Surrogate-model predictions

At the ML-estimated r2SCAN+rVV10 level, P63/mmc Hf2S(10-12) on Pm-3m HfRu(110) shows a work of separation per unit area of 3.8 J/m².
According to ML-estimated r2SCAN+rVV10, Cu6Sn5(001) with a PdCoO2(01-15) overlayer has a work of separation per unit area of 2.4 J/m².
At the ML-estimated r2SCAN+rVV10 level, Ti2GaC(0001) with a Ni3N(0001) overlayer shows a work of separation per unit area of 5.8 J/m².
At the ML-estimated r2SCAN+rVV10 level, LiAlSi(100) with a Ba2Nb5O9(001) overlayer (remark: this method failed a lab check: work of separation) shows a work of separation per unit area of 1.8 J/m².
At the ML-estimated r2SCAN+rVV10 level, Sr(001) on a ZrSi2(001) (C49 type) substrate (remark: this method has passed no lab check, and failed one on pairs that react) shows an interface separation energy of 1.5 J/m².
At the ML-estimated r2SCAN+rVV10 level, BaCl2(001) with an Er(0001) overlayer (remark: this method failed a lab check: work of separation) shows a work of separation per unit area of 0.7 J/m².
At the ML-estimated r2SCAN+rVV10 level, MoGe2(100) with a ScTe(10-10) overlayer shows a work of separation per unit area of 1.1 J/m².
At the ML-estimated r2SCAN+rVV10 level, NbAs(001) with a tetragonal YSi2(001) overlayer shows a work of separation per unit area of 3.7 J/m².
According to ML-estimated r2SCAN+rVV10, UO2F2(0001) with a rhombohedral Ga2O3(0001) overlayer has a work of separation per unit area of 0.4 J/m².
According to ML-estimated r2SCAN+rVV10, R-3m CuInO2(01-12) on R-3m CaGa2As2(11-20) has a work of separation per unit area of 1.4 J/m².
According to ML-estimated r2SCAN+rVV10, La(001) on a TiB(101) (FeB type) substrate (remark: this method has passed no lab check, and failed one on pairs that react) has an interface separation energy of 2.8 J/m².
At the ML-estimated r2SCAN+rVV10 level, NdZn(100) with a HfN(100) overlayer shows a work of separation per unit area of 2.1 J/m².
According to ML-estimated r2SCAN+rVV10, SnF4(001) with a KAs(001) overlayer has a work of separation per unit area of 0.9 J/m².
At the ML-estimated r2SCAN+rVV10 level, NaErS2(10-14) with a HoS(100) overlayer (remark: this method failed a lab check: work of separation) shows a work of separation per unit area of 1.5 J/m².
At the ML-estimated r2SCAN+rVV10 level, Mg2Ge(110) with a PtGe2(101) overlayer (remark: this method failed a lab check: work of separation) shows a work of separation per unit area of 1.8 J/m².
At the ML-estimated r2SCAN+rVV10 level, BaSiN2(010) with a Zr5Te4(100) overlayer (remark: this method failed a lab check: work of separation) shows a work of separation per unit area of 0.3 J/m².
According to ML-estimated r2SCAN+rVV10, La2BiO2(101) with a ScSe(100) overlayer has a work of separation per unit area of 1.2 J/m².
At the ML-estimated r2SCAN+rVV10 level, hexagonal C(0001) with a CoSi(110) overlayer shows a work of separation per unit area of 0.3 J/m².
At the ML-estimated r2SCAN+rVV10 level, Pm-3m BaMoO3(100) on R32 Ni3Se2(01-12) shows a work of separation per unit area of 1 J/m².
At the ML-estimated r2SCAN+rVV10 level, rhombohedral InSe(0001) with an Ag2BaGeS4(100) overlayer shows a work of separation per unit area of 0.2 J/m².
According to ML-estimated r2SCAN+rVV10, AlAs(110) with a FeAs2(010) overlayer has a work of separation per unit area of 0.8 J/m².
According to ML-estimated r2SCAN+rVV10, SrCuAs(10-10) with a ZnSe2(110) overlayer has a work of separation per unit area of 1.4 J/m².
At the ML-estimated r2SCAN+rVV10 level, ZrGeO4(001) with a Co2Si(001) overlayer (remark: this method failed a lab check: work of separation) shows a work of separation per unit area of 1.1 J/m².
According to ML-estimated r2SCAN+rVV10, Ta3AlC2(0001) with a Co2B(110) overlayer has a work of separation per unit area of 5.4 J/m².
According to ML-estimated r2SCAN+rVV10, cubic ZnS(110) with a MgSc2S4(110) overlayer has a work of separation per unit area of 0.6 J/m².
At the ML-estimated r2SCAN+rVV10 level, C2/m Y2Si2O7(110) on P-3m1 Pr2O2S(0001) shows a work of separation per unit area of 1.4 J/m².
According to ML-estimated r2SCAN+rVV10, CaZn2As2(10-11) with a BaO(100) overlayer has a work of separation per unit area of 1 J/m².
At the ML-estimated r2SCAN+rVV10 level, NaYS2(10-14) with an YPd3(100) overlayer (remark: this method failed a lab check: work of separation) shows a work of separation per unit area of 1.6 J/m².
According to ML-estimated r2SCAN+rVV10, Pb3O4(100) with a CdP2(010) overlayer has a work of separation per unit area of 0.8 J/m².
At the ML-estimated r2SCAN+rVV10 level, Fdd2 Sr3P4(110) on Fm-3m RbF(100) shows a work of separation per unit area of 0.5 J/m².
At the ML-estimated r2SCAN+rVV10 level, Pm-3m RuAl(100) on P63/mmc Sc2O2S(0001) (remark: this method failed a lab check: work of separation) shows a work of separation per unit area of 2 J/m².
According to ML-estimated r2SCAN+rVV10, Cd(0001) on ThO2(111) (fluorite structure) (remark: this method failed a lab check: a work of adhesion's change between two substrates) has an interface separation energy of 0.5 J/m².